Machine-learning estimates, not calculations

{"compound": "hexagonal lanthanum oxide", "space_group": "P-3m1", "system": "complex formed by lutetium replacing lanthanum and aluminum replacing lanthanum (LuLa–AlLa)", "method": "surrogate HSE06", "remark": "shallow levels aren't counted", "transition level ε(0/+) measured down from the CBM [eV]": 4.66}
{"compound": "rutile titanium dioxide", "space_group": "P4_2/mnm", "system": "complex formed by carbon in an interstitial position and zinc replacing titanium (C(i)–Zn(Ti))", "method": "ML-predicted HSE06", "remark": "shallow levels aren't counted", "transition level ε(2-/-) measured down from the CBM [eV]": 0.52}
{"compound": "cubic boron arsenide", "system": "complex formed by hafnium replacing boron and arsenic on the boron site (HfB–AsB)", "method": "ML-predicted HSE06", "remark": "shallow levels aren't counted", "transition level ε(+/2+) measured down from the CBM [eV]": 1.06}
{"compound": "monoclinic ZrO2", "space_group": "P21/c", "system": "Sc on Zr's site next to interstitial Mn", "method": "ML-predicted HSE06", "remark": "shallow levels aren't counted", "transition level ε(-/0) measured down from the CBM [eV]": 1.45}
{"compound": "hafnon (hafnium silicate)", "system": "complex formed by molybdenum replacing silicon and iron replacing silicon (MoSi–FeSi)", "method": "ML-estimated HSE06", "remark": "shallow levels aren't counted", "transition level ε(4-/3-) measured down from the CBM [eV]": 0.17}
{"compound": "zinc-blende AlAs", "space_group": "F-43m", "system": "Nb on Al's site next to a vacancy of As", "method": "ML-predicted HSE06", "remark": "shallow levels aren't counted", "transition level ε(0/+) measured down from the CBM [eV]": 1.04}
{"compound": "zinc-blende ZnS", "space_group": "F-43m", "system": "complex formed by hydrogen in an interstitial position and silicon replacing zinc (H(i)–Si(Zn))", "method": "estimated HSE06", "remark": "shallow levels aren't counted", "transition level ε(+/3+) measured down from the CBM [eV]": 2.46}
{"compound": "zinc-blende gallium arsenide", "space_group": "F-43m", "system": "complex formed by fluorine replacing arsenic and beryllium replacing gallium (FAs–BeGa)", "method": "ML-HSE06", "remark": "shallow levels aren't counted", "transition level ε(-/+) measured down from the CBM [eV]": 0.36}
{"compound": "rhombohedral LaAlO3", "space_group": "R-3c", "system": "C on Al's site next to Zn on Al's site", "method": "surrogate HSE06", "remark": "shallow levels aren't counted", "transition level ε(0/+) measured down from the CBM [eV]": 4.52}
{"compound": "ferroelectric orthorhombic hafnium oxide", "system": "complex formed by sulfur replacing oxygen and lutetium replacing hafnium (SO–LuHf)", "method": "ML-estimated HSE06", "remark": "shallow levels aren't counted", "transition level ε(3-/2-) measured down from the CBM [eV]": 0.1}